Estimates for ideal, clean interfaces

formula	theory	remark	work of separation [J/m²]
Gd2BiO2 (101) grown on GeSb2Te4 (0001)	estimated r2SCAN+rVV10	this method failed a lab check: work of separation	0.56
Hf2Ge (112) grown on Ar (110)	estimated r2SCAN+rVV10	this method failed a lab check: work of separation	0.15
P6222 TaGe2(0001) on P-6m2 WC(11-20)	estimated r2SCAN+rVV10	-	3.96
KNdTe2 (10-14) grown on trigonal La2O3 (0001)	estimated r2SCAN+rVV10	-	0.77
Cd (10-11) grown on Nb3Sn (100)	estimated r2SCAN+rVV10	-	2.5
I4/mcm Nb5Si3(101) on Pnma K2SO4(100)	estimated r2SCAN+rVV10	this method failed a lab check: work of separation	0.78
ZrTe (10-10) grown on Ta2Se (001)	estimated r2SCAN+rVV10	-	0.36
CoPt (100) grown on Pd3S (111)	estimated r2SCAN+rVV10	-	3.42
Au (111)–ZnAl2O4 (001) interface	estimated r2SCAN+rVV10	this method failed a lab check: a work of adhesion's change between two substrates	0.78
I4/mcm Hf2Ge(211) on P6/mmm ScB2(10-11)	estimated r2SCAN+rVV10	-	3.14
NaTmS2 (0001) grown on YF3 (101)	estimated r2SCAN+rVV10	-	0.58
Fm-3m YP(100) on C2221 BaNb2O6(001)	estimated r2SCAN+rVV10	this method failed a lab check: work of separation	1.22
Fm-3m Ca(100) on P4/mbm V3B2(201)	estimated r2SCAN+rVV10	-	2.03
Pm-3m LuPd(100) on Immm CsS(011)	estimated r2SCAN+rVV10	this method failed a lab check: work of separation	1.86
CoSi2 (111) grown on Li2O (111)	estimated r2SCAN+rVV10	this method failed a lab check: work of separation	0.56
Ti3SiC2 (0001) grown on Pd (110)	estimated r2SCAN+rVV10	-	5.29